Estimates, from a fitted model

For each compound: ML-estimated average atomic volume [Å³]; ML-estimated θ_D [K]; ML-estimated bulk modulus B [gigapascals]
Bi₂HLa₃O₈ is 15.6, 280, 71
LaFe₀.₄₅Co₀.₀₅Nb₀.₅S₀.₃O₂.₇ is 13.7, 390, 138
BH2C2BrNF3 is 13.6, 200, 10.0
Rb4Nb8SiAs4O34 (P-4m2) is 15.0, 380, 68
Bi₀.₀₃Y₀.₉₇VO₄ is 13.4, 460, 134
GdO₁₂Rb₂Si₄Y is 15.3, 430, 74
KH₆PSe₄C₅O₃ is 15.4, 190, 10.7
Au₃Mn₂O₁₂Si₃ is 12.4, 340, 84
Rb5Ag2Sb3Se9 is 32, 150, 17.2
Cs3Sb0.29Bi1.71Cl9 is 33, 140, 13.9
orthorhombic CuO₅SrTb₂ (No. 62) is 13.4, 410, 134
CaIn0.6Ga1.4Se4 is 26, 220, 36.6
As₄Ba₃Mg₂ is 29, 240, 40.3
ClH₂NaS₆Se₂Zn is 21, 220, 19.8
orthorhombic GaSSb₂ (No. 64) is 26, 220, 35.3
CsFO₆SeTe is 16.7, 260, 36.4